Calculated results with some random noise added

HfZrO4 (Pc), C on O's site next to Sr on Hf's site, an ordered alloy by approximate hybrid DFT (HSE06) → binding energy E$_{b}$ (> 0 is attractive) for (C$_\text{O}$-Sr$_\text{Hf}$) (q = -2) from C$_\text{O}$ (q = 0) + Sr$_\text{Hf}$ (q = -2) 0.5 eV